These calculated values have been blurred a little, so none is exact.

For Ta in Ir at 650 K, the approximate r²SCAN free energy of segregation to grain boundaries is about -0.18 eV.
The short answer is that the approximate HSE migration barrier (in all three dimensions) for Sc migration by the vacancy mechanism in BAs (F-43m, zinc-blende, on B's site, paired with a vacancy of B, charge -3) is about 3.5 eV.
Within approximate r²SCAN, the segregation energy (from the interior of Si) for substitutional Te on Ge or Si sites at the Ge/Si(110) interface (areal density 0.8 × 10¹⁴ cm⁻²) comes to about -0.2 eV.
For a H–La defect pair (H<sub>i</sub>–La<sub>Hf</sub>) in zircon-type HfSiO<sub>4</sub>, approximate HSE gives the metastable transition level below conduction band (-1/-2) as about 2.80 eV.
Method: approximate r2SCAN+rVV10 with HSE06 band edges; property: valence offset (film less substrate); structure: a RbHoSe<sub>2</sub>(0001)/WSe<sub>2</sub>(0001) heterostructure (remark: 4f levels left out); value: about 1.1 eV.
Result for a Σ11(332) grain boundary in Cu with substitutional S at the loose site, approximate LDA (VASP, on a learned potential's structure, mesh ang: 32) level, segregation energy per defect: about -0.3 eV.
Result for the Sn–vacancy pair moving on the Al sublattice in AlN (P6<sub>3</sub>mc, wurtzite, q = -2), approximate r²SCAN level, top of the highest hop in which the guest moves: about 1.24 eV.
In approximate HSE, the migration barrier (within the (-1 0 2) plane) associated with Na hopping between interstitial positions in HfO<sub>2</sub> (P2<sub>1</sub>/c, monoclinic, q = +1) is about 2.61 eV.
Approximate r2SCAN+rVV10 with HSE06 band edges puts the electron barrier from the lower sheet into the upper for PbO on MoS2 at 2.2 eV.
Here the electron barrier for a Sc<sub>3</sub>In contact to AlN(000-1) (remark: this method failed its lab check) is given by approximate r2SCAN with HSE06 band edges as about 1.17 eV.
For a system consisting of C on B's site next to Si on B's site in BN (F-43m), the approximate PBE0 binding energy (positive if they attract) (C_B(-1) + Si_B(+1) → C_B–Si_B(0)) is about 2.3 eV.
We consider Al on Si's site next to O on N's site in Si2N2O (Cmc21), for which the approximate r²SCAN lowest energy found relative to the nearest pair (charge 0, 3.47 Å apart) is 0.91 eV.
At the approximate HSE level, the binding energy (positive if they attract) (between neutral defects) for a N–F defect pair (N<sub>O</sub>–F<sub>O</sub>) in sapphire (Al<sub>2</sub>O<sub>3</sub>) is about 5.7 eV.
For the hole barrier from the first layer into the second of the In<sub>0.4375</sub>Al<sub>0.4375</sub>Ga<sub>0.125</sub>As/AlSb<sub>0.5</sub>P<sub>0.5</sub> heterojunction, coherently strained to (001)-oriented InP, approximate HSE06 + spin-orbit coupling yields -0.2 eV.
For P in place of Ge or Si at the interface of Ge on Si(001) (1.69×10¹⁴ per cm²), the approximate r²SCAN segregation energy (from the interior of Ge) is about -0.3 eV.
Using approximate r²SCAN, we find that the lowest energy found relative to the nearest pair (charge -1, 4.36 Å apart) for a vacancy–B defect pair (V<sub>C</sub>–B<sub>C</sub>) in 3C-SiC is about 0.5 eV.
Q: What is the approximate dielectric-dependent hybrid + spin-orbit coupling hole barrier from the first layer into the second for LaYO3/PbZr0.75Sn0.25O3 on PbZr0.75Sn0.25O3(001)? A: about -0.84 eV.
If you need the transition level below conduction band (-1/-3) for C on Al's site next to interstitial O in α-Al2O3 (R-3c), approximate HSE gives about 2.30 eV.
